Approximate values from a learned model for known or invented materials

| Compound | Symmetry | Case | Theory | Formation enthalpy [eV] |
|---|---|---|---|---|
| orthorhombic SrS | Pnma, no. 62 | neutral S monovacancy (V<sub>S</sub>), S-rich limit | ML-r2SCAN | 5.25 |
| Y12TiO20 | I23 | neutral Y vacancy, Y-rich | ML-r2SCAN | 13.33 |
| tetragonal Cd<sub>2</sub>AsCl | I-42d, no. 122 | neutral Cl monovacancy (V<sub>Cl</sub>), Cl-rich limit | ML-r2SCAN | 2.88 |
| monoclinic Cr<sub>6</sub>Pb<sub>8</sub>O<sub>19</sub> | C2/m, no. 12 | neutral O monovacancy (V<sub>O</sub>), O-rich limit | ML-r2SCAN | 2.44 |